# ML estimates for real and hypothetical materials

When CuHg2AlSe4 [I-42m] is calculated with ML-DFT (r2SCAN), the highest LO phonon frequency at Γ is 357 cm^-1.

We ran ML-r2SCAN+rVV10 on niobium pentafluoride (NbF₅) [Pnma] and found that its highest LO phonon frequency at Γ is 807 cm^-1.

We ran ML-r2SCAN+U+rVV10 on F₁₂Fe₂Mg [P1̄] and found that its highest LO phonon frequency at Γ is 757 cm^-1.

We ran ML-DFT (r2SCAN) on scandium niobate (ScNbO₄) [P2/c] and found that its highest LO phonon frequency at Γ is 844 cm^-1.